Approximate values from a learned model for known or invented materials

Within ML-r²SCAN+rVV10, amorphous Sn40Zn32Ga28 oxide (remark: a learned potential made the glass) is found to have a formation energy E_f of -1.77 eV atom⁻¹.
Within ML-r²SCAN+rVV10, a-In0.97W0.03Ox (remark: a learned potential made the glass) is found to have a formation energy E_f of -1.80 eV atom⁻¹.
Within ML-r²SCAN+rVV10, a-Ga0.14Ge0.19Te0.55Se0.12 (remark: a learned potential made the glass) is found to have a tensile modulus of 23.3 GPa.
The (0 1 0) face of Hf1 Pd1 Rb1 S3 in Pnma was studied in ML-DFT-r2SCAN, where its surface energy equals 0.31 J m⁻².
TmGa6Si2 in C2/m was studied in ML-r²SCAN+rVV10, where its formation energy per atom equals -0.16 eV atom⁻¹.
Co0.67B0.06P0.27 metallic glass was studied in ML-DFT-r2SCAN (remark: a learned potential made the glass), where its formation energy E_f equals -0.19 eV atom⁻¹.
Within an ML model of a learned potential, a-As0.22Sb0.35S0.43 is found to have a mass density of 4.28 g/cm^3.
Within ML-DFT-HSE06, the Ti_{i} defect in titanium nitride bromide in Pmmn (remark: further charges may be stable) is found to have a (0/+1) charge transition level above the VBM of 1.28 eV.
the Ti3Be–a-Al2O3 interface was studied in ML-DFT-r2SCAN (remark: a learned potential made the glass), where its rigid work of separation equals 3.88 J m⁻².
P1 Se10 Ta2 Tl1 in Pc was studied in ML-HSEsol, where its static dielectric constant ε_0 equals 13.2.
Ga1 Pd1 Ru1 W4 in P3m1 was studied in ML-DFT-r2SCAN, where its G-modulus equals 105 GPa.
Within ML-DFT-r2SCAN, Cs2NaGe3As in P213 is found to have a G-modulus of 9.0 GPa.